# Output of a DFT surrogate for known or invented materials (not first-principles results)

Co5Cu3Be6 [P-6] by ML-DFT (r2SCAN) -> formation energy -0.09 eV/atom